Machine-learning estimates, not calculations

Formula  Functional  W_sep [J/m^2]
Pm-3n Nb3Sn(111) on Fm-3m PtIn2(111)  surrogate r2SCAN+rVV10  2.9
I4/mcm TlInTe2(110) on I41/amd Mg2NF(101)  surrogate r2SCAN+rVV10  0.49
tetragonal TiAl3(001) deposited on bcc Na(100)  surrogate r2SCAN+rVV10  1
cubic NbO(100) deposited on rhombohedral Ti5Al2C3(0001)  surrogate r2SCAN+rVV10  3.62